crystal & theory & remark & work of separation [J/m²] \\
\hline
nickel monoaluminide (110) coating on anatase-structured titanium dioxide (101) & ML-r²SCAN+rVV10 & this method failed a lab check & 0.9 \\
cobalt aluminide (110) coating on magnesium aluminate (001) & ML-r²SCAN+rVV10 & this method failed a lab check & 0.7 \\
copper (111) coating on dinickel boride (101) & ML-r²SCAN+rVV10 & this method failed a lab check & 3.7 \\
Co(0001) on SrO-ended SrTiO3(001) (cubic perovskite structure) & ML-r²SCAN+rVV10 & this method failed a lab check & 1.0 \\
Sr(111) on LiGaO2(100) (β-NaFeO2 structure) & ML-r²SCAN+rVV10 & this method failed a lab check & 2.1 \\
osmium (0001) coating on strontium fluoride (111) & ML-r²SCAN+rVV10 & this method failed a lab check & 0.6 \\
palladium (111) coating on magnesium carbonate (10−14) & ML-r²SCAN+rVV10 & this method failed a lab check & 0.6 \\
nickel (111) coating on Si-terminated pentamolybdenum trisilicide (110) & ML-r²SCAN+rVV10 & this method failed a lab check & 4.0 \\
Pt3Sn(111) on W2B(101) (CuAl2 structure) & ML-r²SCAN+rVV10 & this method failed a lab check & 4.3 \\
cobalt (0001) coating on Si-terminated ruthenium monosilicide (111) & ML-r²SCAN+rVV10 & this method failed a lab check & 3.5 \\
scandium trialuminide (111) coating on Sr-terminated strontium zirconate (101) & ML-r²SCAN+rVV10 & this method failed a lab check & 1.1 \\
silver (111) coating on disilicon dinitride oxide (110) & ML-r²SCAN+rVV10 & this method failed a lab check & 1.2 \\